| formula | symmetry | method | estimated energy gap [eV] |
|---|---|---|---|
| Mn1 Se4 Zr2 | C2/m | ML-HSE06 | 0.00 |